# Output of a DFT surrogate (not first-principles results)

compound & space group & system & functional & remark & result \\
\hline
Ni$_{7}$Ga$_{2}$O$_{10}$ & Cm & neutral missing O atom ($\mathrm{V_{O}}$), O-rich & ML-r2SCAN+U & - & formation energy 4.29 eV \\
glassy BaLaS (atomic ratio Ba:La:S = 61:21:18) & - & - & ML-r2SCAN+rVV10 & a learned potential made the glass & formation energy -0.67 eV/atom \\